| compound | space group | functional | conduction-band effective mass [m₀] |
|---|---|---|---|
| tetragonal Cs<sub>2</sub>PbF<sub>4</sub> | I4<sub>1</sub>/amd, No. 141 | ML-r²SCAN | 0.77 |
| K2TlSbBr6 | P21/c | ML-r2SCAN+rVV10 | 0.55 |
| tetragonal NdZnPO | P4/nmm, No. 129 | ML-r²SCAN | 0.31 |
| KAl(NH2)4 | C2221 | ML-r²SCAN | 0.48 |
| monoclinic Ca<sub>4</sub>PBr<sub>5</sub> | C2/m, No. 12 | ML-r2SCAN+rVV10 | 0.56 |
| Y2ZrGeSe6 | #12 | ML-r2SCAN+rVV10 | 0.61 |
| C8SCl12O3 | C2/m | ML-r2SCAN+rVV10 | 5.0 |
| orthorhombic NaTiO(BO<sub>3</sub>) | Pnma, No. 62 | ML-r²SCAN | 2.54 |
| orthorhombic TiP<sub>3</sub>W<sub>2</sub>O<sub>15</sub> | Pna2<sub>1</sub>, No. 33 | ML-r2SCAN+U | 3.1 |
| orthorhombic Ba<sub>2</sub>PtF<sub>6</sub> | Cmce, No. 64 | ML-r²SCAN | 14.0 |
| triclinic Ta<sub>2</sub>Nb<sub>4</sub>Cu<sub>3</sub>O<sub>18</sub> | P-1, No. 2 | ML-r²SCAN | 8.2 |
| monoclinic NaInGeSe<sub>4</sub> | P2<sub>1</sub>/c, No. 14 | ML-r2SCAN+rVV10 | 0.51 |